Output of a DFT surrogate for materials that may not exist (not simulated directly)

Compound & Space group & System & Theory & Remark & Result \\
\hline
Li4Np4BrCl3F16 & C2/m, No. 12 & - & ML-r2SCAN & - & m_e* 28 m_0 \\
CaIr2O6(10-11) & P-31m, No. 162 & from the bulk band edges & ML-r2SCAN & - & valence band maximum below the vacuum level 5.77 eV \\
B2S3 & R-3 & interstitial S & ML-HSE06 & further charges may be stable & transition level ε(-/0) measured from the VBM 2.54 eV \\
Ga3AlN4 & P-43m & temperature: 300 & ML-r2SCAN & - & isotopically pure average lattice thermal conductivity at room temperature (r2SCAN, BTE) 152 W/(m K) \\
Sr2Zn3In5 & Ibam, No. 72 & - & ML-r2SCAN & without LO-TO splitting & highest-frequency Γ mode without LO–TO splitting 179 cm⁻¹ \\
Mn3V4FeO16 & P-1 & - & ML-r2SCAN+U & - & predicted band gap 0.91 eV \\
Ag2VO2(SbO4) & P-1, No. 2 & vanadium vacancy (Vac_V), in the growth limit that most favours this defect & ML-r2SCAN with HSE06 band edges & further charges may be stable & defect formation energy E^f for a mid-gap Fermi level 4.27 eV \\
Si25.8Y9.1O65.2 glass & - & - & an ML model of a learned potential & - & ρ_mass 2.95 g cm⁻³ \\
germanium-arsenic-tellurium glass (26 at.% Ge, 44 at.% As and 30 at.% Te) & - & - & ML-r2SCAN with HSE06's shift & a learned potential made the glass; this method failed a lab check & predicted E_g (Tauc) 0.59 eV \\
SrSn0.75Ge0.25O3/BaTiO3 on K0.5Ag0.5Ta0.75Sb0.25O3(001) & - & - & an ML model of a dielectric-dependent hybrid + spin-orbit coupling & this method failed a lab check & valence-band offset (first layer minus the second layer) -0.79 eV \\
Be4SeO7 & F-43m, No. 216 & nickel atom occupying a beryllium lattice site (Ni_Be) & ML-r2SCAN with HSE06 band edges & further charges may be stable & transition level ε(0/+) measured from the VBM 1.12 eV \\
Pt2Ta2O7 & C2/c, No. 15 & - & ML-r2SCAN & - & m_e* 0.77 m_0 \\
Gd2Li2Cl & P6_3/mmc, No. 194 & - & ML-r2SCAN & - & plasma energy 2.21 eV \\
Hf17.5Sc15.1Zr6.2O43.4N17.7 glass & - & - & ML-r2SCAN+rVV10 & a learned potential made the glass & ΔE_form -3.14 eV/atom \\
SiIr2Ru11C2 & C2/m, No. 12 & neutral ruthenium vacancy (V_Ru), in the ruthenium-rich limit & ML-r2SCAN & - & formation enthalpy 1.72 eV \\
Ba9Nb7F53 & P1, No. 1 & sulfur atom occupying a fluorine lattice site (S_F) & ML-HSE06 & further charges may be stable & transition level ε(0/+) measured from the VBM 3.72 eV \\
ScHf9Pd12(132) & C2/m, No. 12 & - & ML-r2SCAN & - & E_vac − E_F 4.06 eV \\
Cu2HgSiTe4 (001) (I-42m) on top of BN (0001) (P6_3/mmc), fit 2 & - & - & ML-r2SCAN+rVV10 with HSE06 band edges & - & valence-band offset (film minus the substrate) 2.32 eV \\
LiB7 & I4/mmm, No. 139 & - & ML-HSE06 & - & predicted band gap 1.67 eV \\
ordered GaAs0.8P0.2 & I-4, No. 82 & calculated at 300 K & ML-r2SCAN+rVV10 & - & isotopically pure lattice thermal conductivity 35 W/(m K) \\
monolayer ZrS2 on Mg(10-10) & - & - & ML-r2SCAN+rVV10 with HSE06 band edges & this method failed a lab check & electron barrier height 0.33 eV \\
Mg2Y/3C-SiC (110) contact & - & - & ML-r2SCAN & - & interfacial energy γ 1.34 J m⁻² \\
PbO (001) (litharge type) covered by Sb (0001) & - & - & ML-r2SCAN+rVV10 with HSE06 band edges & - & electron barrier height 1.26 eV \\
C2/m TaSb2(10-1) on Pa-3 PdAs2(110) & - & - & ML-r2SCAN+rVV10 & this method failed a lab check & work of interfacial separation 1.17 J m⁻² \\